1. Fe1 Rh5 [Cmmm]: ML-r2SCAN smallest intraband plasma frequency 3.65 eV
2. Mo2 Nb3 W1 [Cmmm]: ML-r2SCAN smallest intraband plasma frequency 7.09 eV
3. Cu2 Mg1 Se4 Sn1 [P-42m]: ML-r2SCAN smallest intraband plasma frequency 0.32 eV
4. Ge1 Mg3 O1 [Cmcm]: ML-r2SCAN smallest intraband plasma frequency 1.34 eV
5. Al3 La1 Zn2 [P6/mmm]: ML-r2SCAN smallest intraband plasma frequency 4.80 eV
6. As1 Sc2 Y1 [R-3m]: ML-r2SCAN smallest intraband plasma frequency 1.42 eV
7. Cu5 Ga2 Pd18 Ru15 [Immm]: ML-r2SCAN smallest intraband plasma frequency 2.62 eV
8. Ac1 La1 Pd1 S3 [P2_1/m]: ML-r2SCAN smallest intraband plasma frequency 0.33 eV
9. C3 Fe8 Rh16 Si12 [I4mm]: ML-r2SCAN smallest intraband plasma frequency 1.32 eV
10. Al1 C1 Hf1 [P1]: ML-r2SCAN smallest intraband plasma frequency 2.06 eV
11. Ti2CdN [R-3m]: ML-r2SCAN smallest intraband plasma frequency 2.75 eV
12. Fe4 Mo3 [I4/mmm]: ML-r2SCAN smallest intraband plasma frequency 2.89 eV
13. Fe3 Ir1 Mn6 Nb4 [P4/nmm]: ML-r2SCAN smallest intraband plasma frequency 1.54 eV
14. Ag1 Bi3 Co12 [P4/mmm]: ML-r2SCAN smallest intraband plasma frequency 3.12 eV
15. As6Sb5 [I41/acd]: ML-r2SCAN smallest intraband plasma frequency 3.49 eV
16. Pt2MgPd4P3 [P-4m2]: ML-r2SCAN smallest intraband plasma frequency 3.35 eV
17. Co2 N1 [I4/mmm]: ML-r2SCAN smallest intraband plasma frequency 1.74 eV
18. Fe3CuSb8 [P2/m]: ML-r2SCAN smallest intraband plasma frequency 1.65 eV
19. As2 Sb2 Ti3 W1 [P3m1]: ML-r2SCAN smallest intraband plasma frequency 2.07 eV
20. Ba1 Ni1 Sn1 [Immm]: ML-r2SCAN smallest intraband plasma frequency 1.72 eV
21. TiSn2Ni9 [P4/mmm]: ML-r2SCAN smallest intraband plasma frequency 1.70 eV
22. Au1 La2 Pt1 [Amm2]: ML-r2SCAN smallest intraband plasma frequency 4.24 eV
23. Ga4 In3 Ir1 Y2 [P-4m2]: ML-r2SCAN smallest intraband plasma frequency 2.66 eV
24. Ga3 Ir7 [C2/m]: ML-r2SCAN smallest intraband plasma frequency 2.67 eV
25. Ag8 Ir1 Pd7 S32 [P-1]: ML-r2SCAN+rVV10 smallest intraband plasma frequency 0.95 eV
26. C9 K1 Mo2 Ta7 [P4/mmm]: ML-r2SCAN smallest intraband plasma frequency 1.25 eV
27. Hf1 Ir2 Sc1 [P4/mmm]: ML-r2SCAN smallest intraband plasma frequency 3.95 eV
28. Ga1 Hf1 Sc1 Si3 [Amm2]: ML-r2SCAN smallest intraband plasma frequency 3.86 eV
29. ZnAs2 [C2/m]: ML-r2SCAN smallest intraband plasma frequency 0.70 eV
30. Y2InSn [P21/m]: ML-r2SCAN smallest intraband plasma frequency 1.97 eV
31. Ag1 Ga1 Ge1 Ni4 V1 [P4/mmm]: ML-r2SCAN smallest intraband plasma frequency 2.98 eV
32. Cu1 Ni1 Pt2 [Pmm2]: ML-r2SCAN smallest intraband plasma frequency 4.93 eV